Estimates, from a fitted model

Each compound, then its ML-estimated c lattice parameter [angstroms]
hexagonal Nb₃Ag₂TeSe₆ [#189], 9.86
tetragonal PrGe₂Os₂ [#139], 10.52
tetragonal CuPbSF [#129], 9.07
MnCdMo3O8 [P63mc], 11.18
BaAu9Ge4 [I4/mcm], 9.92
tetragonal MnPt₂.₆Pd₂.₄P [#123], 6.68
trigonal Rh₀.₅₁Ir₀.₄₉Te₂ [#164], 5.76
rhombohedral K₄H₇ [#166], 10.91
BiScTb [P4/nmm], 9.02
trigonal CaMg₂P₂ [#164], 6.70
tetragonal CeNiSi [#129], 7.88
tetragonal CeCu₂Si₁.₂₁Ge₀.₇₉ [#139], 10.01
Fe5Pd3 [P63/mcm], 4.845
rhombohedral Co₂As₃H₃BaO₉ [#160], 14.25
rhombohedral Co₃Hg [#155], 6.75
trigonal K₂H₆HfO₆ [#147], 6.29
tetragonal SrSnNiH [#129], 9.01
hexagonal AgHoCl₄ [#174], 7.67
hexagonal GdGaAu [#189], 4.223
hexagonal Zr₅.₈₉Hf₀.₀₆Cr₀.₈₅Te₂.₂ [#189], 4.024
tetragonal SrMgPF [#129], 9.77
tetragonal K₂Cd₃SiAs₄ [#139], 13.07
tetragonal AlAgCd₂Se₄ [#121], 11.03
hexagonal CeBr₂.₇₅Cl₀.₂₅ [#176], 6.09
tetragonal PdIn₂ [#140], 4.742
tetragonal NdCoP [#109], 11.56
rhombohedral Cs₃B₆FeO₁₂ [#148], 12.75
rhombohedral K₃In₂ [#166], 26.05
CeOSbTe2 [P4/nmm], 13.18
Fe2RuPtSb2 [I-42d], 6.93
rhombohedral NaPrSe₂ [#166], 21.67
tetragonal Cs₅P₄SbSe₁₂ [#84], 9.60